Values estimated by a neural network for possibly hypothetical materials

the Ca-Pd-Au-Ga compound CaPdAu2Ga4 (R-3m) was studied in ML-r2SCAN meta-GGA, where its ħω_p equals 5.88 eV.